Neural-network predictions for possibly hypothetical materials (not simulated directly):

When Na₄OCl₂ (I4/mmm, no. 139) is calculated with ML-HSE06 hybrid DFT, the refractive index n is 1.554.
When Sr₂ZnGe₂O₇ (P-42₁m, no. 113) is calculated with ML-r2SCAN+U, the estimated hydrostatic deformation potential of the lowest direct gap (dE/d ln V) is -2.22 eV.